Within ML-DFT (r2SCAN), Mg6SeO5(131) surface [#12] is found to have a predicted energy gap at the surface of 3.2 eV.